Estimates, from a fitted model

Columns: ML-estimated lattice constant a [Angstrom]; ML-estimated thermal conductivity [W/(m K)]; ML-estimated enthalpy of formation [eV/atom]; ML-estimated volume modulus [GPa]
hexagonal GaHf5Si3 (space group P6_3/mcm) is 7.54 13.7 -0.81 144
Lu4PdSn (space group F-43m) is 9.83 4.17 -0.69 72
tetragonal K3H3Ni (space group P4_2/mnm) is 6.61 1.76 -0.20 15.9
cubic Ni3W (space group Fm-3m) is 4.901 27.4 -0.07 243
tetragonal InRbI3 (space group I4/mmm) is 9.19 0.384 -1.04 13.4
tetragonal Ni2SrSb2 (space group I4/mmm) is 4.418 21.4 -0.57 60
hexagonal Al0.92Ga0.08N (space group P6_3mc) is 3.504 33.6 -1.58 206
tetragonal Ga0.7In0.3Te (space group I4/mcm) is 8.67 0.97 -0.42 27.2
Mn2.87Pt0.13In (space group P-43m) is 6.016 4.66 -0.07 85
hexagonal Cu9Sn2Tb (space group P6_3/mmc) is 7.36 36.3 -0.20 110
cubic Cd0.2325Ca0.0775Sr0.38Ba0.31F2 (space group Fm-3m) is 6.42 1.22 -3.76 64
hexagonal TlRhLa (space group P-62m) is 7.60 10.6 -0.60 78
Nb5Pd (space group Fd-3m) is 6.57 21.0 -0.12 202
tetragonal Pt4Ga2Rb (space group I4/mcm) is 7.95 14.4 -0.50 110
Mn0.7733Fe0.0773Ni0.116Ga0.3333 (space group P63/mmc) is 6.54 6.2 -0.20 109
cubic RuZrBa2O6 (space group Fm-3m) is 7.73 4.53 -2.85 171
NaCl-type TmP is 5.591 9.6 -1.73 99
rhombohedral Fe2BaB2O7 (space group R32) is 5.812 4.53 -2.42 92
tetragonal In4TlCl13 (space group I4/m) is 10.10 0.65 -1.32 16.6
Ba3Co4B3O9F5 (space group P63mc) is 5.245 2.40 -2.71 79
tetragonal La10Te14O (space group I4_1/acd) is 15.23 0.91 -1.92 54
LiYbCu2O2 (space group P-3m1) is 3.772 3.68 -1.77 104
hexagonal MnAlDy3S7 (space group P6_3) is 9.71 1.12 -1.91 70
CrPtSb (space group P-62m) is 6.51 8.7 -0.36 122